# Predictions of a model fitted to DFT for possibly hypothetical materials (not calculations)

With ML-r2SCAN+rVV10, we obtain for C$_2$H$_8$CaO$_6$P$_2$ (P2/m, no. 10) (remark: without LO-TO splitting) a top zone-centre optical mode of 3342 cm^-1.
With ML-r2SCAN+rVV10, we obtain for Y4Ni2Sn4Se15 (Pm-3m) a predicted energy band gap of 0.00 eV.